Estimated by a model fitted to DFT

Task: estimate the ML-HSE06 result for silicon replacing a hafnium atom beside antimony in place of one zirconium atom in HfZrO4 in Pc (an ordered alloy).
Answer: stabilization energy of the pair in Sb_Zr(+1) + Si_Hf(+1) → Sb_Zr–Si_Hf(+2) 0.16 eV

Q: What does surrogate HSE06 give for Nb replacing an In atom beside Mg substituting for In in bixbyite In2O3 in Ia-3?
A: The binding energy (positive if they attract) (Fermi level at mid-gap) is 0.91 eV.

Q: What does ML-estimated HSE06 give for Ba on Al's site next to C on O's site in alpha-Al2O3?
A: The binding energy associated with Ba_Al(-1) + C_O(0) → Ba_Al–C_O(-1) is 1.19 eV.

Task: estimate the ML-estimated HSE06 result for a complex of the Fe_i defect and one Ti atom in place of a host Si atom at nearest-neighbour separation in β-Si3N4.
Answer: binding energy (positive if they attract) (Ti_Si(0) + Fe_i(+2) → Ti_Si–Fe_i(+2)) 0.43 eV